| Formula | Method | Remark | Work of separation W_sep without relaxation [J/m2] |
|---|---|---|---|
| Si3Cu on amorphous ZrO2 | ML-DFT (r2SCAN) | a learned potential made the glass | 1.9 |